Source of all values: a machine-learned model estimating the named method's output, not calculations or measurements. Some random noise has been added.

The ML-r2SCAN value of the work of adhesion (energy per area to part the interface into relaxed surfaces, leaving the impurity where the energy is lower) for an interface holding 13.9 N atoms per square nanometre between Cr(110) and wurtzite-type ZnO(10-10) (remark: not checked against measurements) is 0.5 J/m2.
In the ML-HSE06 description of a pair of adjacent defects in fluorite CaF2 comprising one Mo atom in an interstitial position and Se substituting for F, the pair binding energy (neutral charge states, negative if unbound) is 5.5 eV.
Within the ML-r2SCAN+rVV10 approximation, the relaxed separation work (lower of the values for leaving the impurity on the film or on the substrate) for the TiN(001)/TiB(210) (FeB structure) interface after the addition of 6.4e14 atoms/cm² of C (remark: this method has passed no lab check, and failed one on pairs that react) takes the value 1.5 J/m².
The ML-HSE06 number for the pair binding energy of an interstitial Cr atom and one Ge atom in place of a host Si atom in adjacent positions in the silicon lattice (remark: all defects neutral) is about 0.4 eV.
We consider Zr-ended ZrB2(0001) (aluminium diboride structure) covered first with 6.2e14 atoms/cm² of B and then with Al3Sc(111) (remark: not checked against measurements), for which the ML-r2SCAN relaxed separation energy per unit area is about 3.36 J/m2.
For Pd substituting for Ti immediately neighbouring the vanadium interstitial in rutile TiO2 (remark: all defects neutral), ML-HSE06 gives the defect-pair binding energy as 3.87 eV.
For WSi2(110) (molybdenum disilicide structure) coated with W(110), with N at 13.4 atoms per nm² at the boundary (remark: this method has passed no lab check, and failed one on pairs that react), the work of separation at the ML-r2SCAN+rVV10 level of theory is about 2.5 J/m².
The short answer is that the ML-r2SCAN interfacial work of separation (both surfaces relaxed, impurity retained by the one that binds it more strongly) for the TiN(001)/C49-type TiSi2(111) stack with a sheet density of 1.0e15 P atoms per cm² between the layers (remark: not checked against measurements) is 0.6 J/m2.
The ML-HSE06 result for the binding energy (drop in energy from two distant neutral defects to one neutral pair) of Fe at an interstitial site immediately neighbouring P substituting for O in Ga2O3 is about 1.9 eV.
Entry for the NiAl(110)/ThO2(111) (fluorite structure) junction incorporating Mg at 0.31 monolayer coverage (remark: this method failed a lab check: a work of adhesion's change between two substrates): ML-r2SCAN+rVV10 relaxed work of separation (impurity left on the energetically preferred surface) = 1.1 J/m2.
